# Surrogate-model predictions for possibly hypothetical materials (not calculations)

Crystal	Space group	Functional	Electronic part of the relative permittivity (εel)
monoclinic Ga₂MgSeO₆	C2/c	ML-HSE06	3.54